Values estimated by a neural network (not first-principles results).

With ML-HSE06 hybrid DFT, we obtain for amorphous Si$_6$As$_{18}$Te$_{76}$ (at.%) (remark: a learned potential made the glass) a predicted E$_g$ (without band tails) of 1.30 eV.

With ML-r2SCAN meta-GGA, we obtain for CaRuPd$_2$Ga$_4$ (R-3m) an ω$_p$ of 4.19 eV.

With ML-r2SCAN meta-GGA, we obtain for LuZrO$_3$F (R3m) a predicted bandgap energy of 4.69 eV.

With ML-r2SCAN with hybrid band edges, we obtain for the a-Hf$_{0.7}$Si$_{0.3}$O$_2$/Si interface (remark: a learned potential made the glass; this method failed a lab check) a CBM of Hf$_{0.7}$Si$_{0.3}$O$_2$ relative to Si of 1.76 eV.